ML-r2SCAN+rVV10 gives Ba$_{2}$MgZrSe$_{5}$ (Cmc2$_{1}$) a compression modulus of 41.3 GPa. ML-DFT (r2SCAN) gives Ni$_{3}$Ge$_{2}$ (Cmcm) a G of 73 GPa. ML-r2SCAN+rVV10 gives Bi and In on each other's sites in BiInTe3 (R3m) (charge: 0) an energy cost of swapping two nearby atoms of 0.04 eV. ML-DFT-PBEsol gives the (10-11) RhSn surface (P-62m) a workfunction of 4.58 eV. ML-r2SCAN+rVV10 predicts that a neutral Ge vacancy ($\mathrm{V_{Ge}}$) in Ge$_{4}$OSe$_{3}$ (P2$_{1}$3) (Ge-rich) has a defect formation energy of 0.90 eV. ML-DFT (r2SCAN) predicts that K3Cr2O8H (Cc) has a hole effective mass of 19.2 m0. ML-r2SCAN+rVV10 with HSE06 band edges predicts that a Te vacancy ($\mathrm{V_{Te}}$) in LiLuTe$_{2}$ (Fd-3m) (in the growth that favours it most) (remark: further charges may be stable) has a formation energy (E$_{F}$ = E$_{g}$/2) of 0.97 eV. ML-HSE06 + spin-orbit coupling gives In0.8125Al0.1875Sb/In0.5Al0.25Ga0.25Sb on InSb(110) (remark: this method failed a lab check) a conduction band offset (second layer relative to the first layer) of -0.10 eV. ML-r2SCAN+rVV10 predicts that the (001) surface of C10H16N6S (P-1) has a surface energy per unit area of 0.13 J/m2. ML-r2SCAN+rVV10 predicts that EuSnI4 (P2/c) has a hole effective mass of 28.9 m0. ML-r2SCAN with HSE06 band edges predicts that ZrMo$_{2}$/In$_{2}$AsP(001) (remark: this method failed a lab check) has an n-type SBH of -0.08 eV. ML-r2SCAN+rVV10 with HSE06 band edges predicts that C on Pb's site in Ca2GePbS4 (I4/mmm) (in the growth that favours it most) (remark: further charges may be stable) has a formation energy (E$_{F}$ = E$_{g}$/2) of 2.62 eV. ML-hybrid DFT (HSE06) predicts that P$_{24}$H$_{24}$CoN$_{6}$Ba$_{4}$ (P1) has a predicted VBM–CBM gap of 1.92 eV. ML-DFT-PBEsol predicts that the (10-10) surface of LaIr2 (P63/mmc) has a workfunction of 3.00 eV. ML-hybrid DFT (HSE06) predicts that Sc5GeSe5 (C2/m) has a predicted VBM–CBM gap of 0.00 eV. an ML model of a dielectric-dependent hybrid + spin-orbit coupling predicts that the β-Ga$_{2}$O$_{3}$/β-Al$_{0.25}$Ga$_{1.75}$O$_{3}$ interface on β-Al$_{1.25}$In$_{0.5}$Ga$_{0.25}$O$_{3}$(−201) (remark: this method failed a lab check) has a conduction band offset (second layer relative to the first layer) of 0.17 eV. ML-DFT (r2SCAN) gives hafnium in nickel at 800 K a grain-boundary segregation free energy ΔG$_{seg}$ of -0.88 eV. ML-r2SCAN, from the Fermi surface gives Ga5P2Ir5Au2 (P4/mmm) a mean free-carrier plasma frequency ω$_{pl}$ of 4.43 eV. ML-r2SCAN+rVV10 gives MgIn2Se4 (I-4) (remark: without LO-TO splitting) an ω$_{max}$(Γ) of 282 1/cm. ML-r2SCAN+rVV10 with HSE06 band edges predicts that In on As's site in Ca5Al2As6 (Pbam) (remark: further charges may be stable) has a transition level ε(+1/0) measured from the VBM of 0.17 eV. ML-DFT (r2SCAN) predicts that Sc$_{4}$NiIrCu$_{2}$ (R-3m) has a compression modulus of 117 GPa. an ML model of a learned potential predicts that a-Si$_{28}$Te$_{22}$Se$_{50}$ (at.%) has a density of 3.55 g/cm³. ML-r2SCAN+rVV10 gives a Pb(111) coating on TiSi-terminated Ti$_{5}$Si$_{3}$(10−11) (remark: this method failed a lab check) an ideal work of separation (W$_{sep}$) of 1.68 J/m2. ML-r2SCAN+rVV10 gives a-MgO–HfO$_{2}$–Nb$_{2}$O$_{5}$–Ga$_{2}$O$_{3}$ (70.4 mol% MgO, 17.9 mol% HfO$_{2}$, 7.8 mol% Nb$_{2}$O$_{5}$, 3.9 mol% Ga$_{2}$O$_{3}$) (remark: a learned potential made the glass) a ΔE$_{f}$ of -3.03 eV/atom.